Values estimated by a neural network for materials that may not exist (not first-principles results):

Compound, Space group, Theory, Orientation-averaged linear expansion coefficient α(300 K) [×10⁻⁶ K⁻¹]
SrSnN2, "P2_12_12_1, orthorhombic", ML-DFT (r2SCAN), 8.2